Output of a DFT surrogate for known or invented materials (not calculations)

[ML-DFT-r2SCAN] Zr2TiIr3 (Immm): reflectivity for light of wavelength 550 nm = 52.0 %